ML-HSE06 + spin-orbit coupling predicts that In0.3125Al0.25Ga0.4375As0.25P0.75/Al0.4375In0.5625Sb0.8125P0.1875, coherently strained to (110)-oriented GaAs (remark: this method failed a lab check) has a valence-band offset (In0.3125Al0.25Ga0.4375As0.25P0.75 minus Al0.4375In0.5625Sb0.8125P0.1875) of -1.4 eV.
ML-HSE06 + spin-orbit coupling gives Zn0.1875Cd0.8125Se/In0.6875Al0.25Ga0.0625As on InP(001) (remark: this method failed a lab check) a valence-band offset (Zn0.1875Cd0.8125Se minus In0.6875Al0.25Ga0.0625As) of -0.7 eV.
ML-HSE06 + spin-orbit coupling gives AlAs0.875Sb0.125/In0.375Al0.625P, coherently strained to (110)-oriented GaAs (remark: this method failed a lab check) a valence-band offset (AlAs0.875Sb0.125 minus In0.375Al0.625P) of 0.6 eV.
ML-HSE06 + spin-orbit coupling predicts that Zn0.25Cd0.75Te/Zn0.1875Cd0.4375Mg0.375Te, coherently strained to (001)-oriented ZnTe (remark: this method failed a lab check) has a valence-band offset (Zn0.25Cd0.75Te minus Zn0.1875Cd0.4375Mg0.375Te) of 0.3 eV.
ML-HSE06 + spin-orbit coupling predicts that In0.3125Al0.6875P/In0.1875Al0.8125As0.1875P0.8125, coherently strained to (001)-oriented GaAs (remark: this method failed a lab check) has a valence-band offset (In0.3125Al0.6875P minus In0.1875Al0.8125As0.1875P0.8125) of 0.0 eV.
ML-HSE06 + spin-orbit coupling predicts that InAs/In0.25Al0.75As0.8125Sb0.1875 on InP(110) (remark: this method failed a lab check) has a valence-band offset (InAs minus In0.25Al0.75As0.8125Sb0.1875) of 0.3 eV.
ML-HSE06 + spin-orbit coupling gives Hg0.625Zn0.375S/AlAs0.8125P0.1875, coherently strained to (001)-oriented GaAs0.8125Sb0.1875 (remark: this method failed a lab check) a valence-band offset (Hg0.625Zn0.375S minus AlAs0.8125P0.1875) of -0.4 eV.
ML-HSE06 + spin-orbit coupling gives Al0.5Ga0.5P/Al0.3125Ga0.6875P, coherently strained to (110)-oriented GaP (remark: this method failed a lab check) a valence-band offset (Al0.5Ga0.5P minus Al0.3125Ga0.6875P) of -0.1 eV.
ML-HSE06 + spin-orbit coupling gives In0.5Ga0.5As0.5Sb0.5/GaSb on InP(001) (remark: this method failed a lab check) a valence-band offset (In0.5Ga0.5As0.5Sb0.5 minus GaSb) of -0.3 eV.
ML-HSE06 + spin-orbit coupling predicts that In0.625Ga0.375P/GaP, coherently strained to (001)-oriented GaP (remark: this method failed a lab check) has a valence-band offset (In0.625Ga0.375P minus GaP) of 0.3 eV.
ML-HSE06 + spin-orbit coupling gives CdS0.125Se0.875/Cd0.8125Mg0.1875Se, coherently strained to (001)-oriented InAs (remark: this method failed a lab check) a valence-band offset (CdS0.125Se0.875 minus Cd0.8125Mg0.1875Se) of 0.1 eV.
ML-HSE06 + spin-orbit coupling gives InAs/Cd0.875Mg0.125S, coherently strained to (001)-oriented InP (remark: this method failed a lab check) a valence-band offset (InAs minus Cd0.875Mg0.125S) of 1.6 eV.
ML-HSE06 + spin-orbit coupling gives Zn0.5Cd0.5Se/Al0.9375Ga0.0625As0.5Sb0.5, coherently strained to (001)-oriented InP (remark: this method failed a lab check) a valence-band offset (Zn0.5Cd0.5Se minus Al0.9375Ga0.0625As0.5Sb0.5) of -1.0 eV.
ML-HSE06 + spin-orbit coupling predicts that In0.75Ga0.25As/MgS0.9375Se0.0625, coherently strained to (001)-oriented Zn0.5625Mg0.4375Se (remark: this method failed a lab check) has a valence-band offset (In0.75Ga0.25As minus MgS0.9375Se0.0625) of 2.4 eV.
ML-HSE06 + spin-orbit coupling predicts that GaAs0.25Sb0.75/InAs0.3125P0.6875, coherently strained to (001)-oriented AlSb (remark: this method failed a lab check) has a valence-band offset (GaAs0.25Sb0.75 minus InAs0.3125P0.6875) of 0.6 eV.
ML-HSE06 + spin-orbit coupling gives GaAs/In0.0625Al0.375Ga0.5625As0.125P0.875, coherently strained to (110)-oriented GaAs (remark: this method failed a lab check) a valence-band offset (GaAs minus In0.0625Al0.375Ga0.5625As0.125P0.875) of 0.5 eV.